ML-DFT (r2SCAN) gives a (100) slab of orthorhombic scandium(III) sulfide (Sc2S3) (Pnma) (from the bulk band edges) an IP of 6.22 eV.

ML-r2SCAN+rVV10 gives HfTe2/1L-SnS an unrelaxed work of adhesion of 0.30 J/m^2.

ML-r2SCAN+rVV10 with HSE06 band edges gives orthorhombic Pd7Se4(100) on tetragonal Ba2PbO4(001) (remark: this method failed a lab check) an electron injection barrier of 0.32 eV.

ML-DFT (r2SCAN) predicts that cubic copper beryllium oxide (Cu2BeO4) (Fd-3m) has an αV/3 at 300 K of 6.4 ×10⁻⁶ K⁻¹.

ML-DFT (r2SCAN) gives amorphous In61Hf31Ga8 oxide (remark: a learned potential made the glass) a zero-frequency dielectric constant of 16.9.

ML-r2SCAN+rVV10 gives tetragonal potassium zinc scandium selenide (KZn2ScSe4) (I-4) an estimated band gap of 2.36 eV.

ML-r2SCAN+rVV10 with HSE06 band edges predicts that NiAl(110)/1L-MoS2 (remark: this method failed a lab check) has an electron injection barrier of 0.61 eV.

ML-r2SCAN+rVV10 gives a-InGeSe (atomic ratio In:Ge:Se = 12:36:52) (remark: a learned potential made the glass) a Young's modulus (Y) of 31.4 GPa.